Values estimated by a neural network

SrYbSi4N7 in P63mc, No. 186
functional: ML-HSE06
high-frequency dielectric constant: 4.58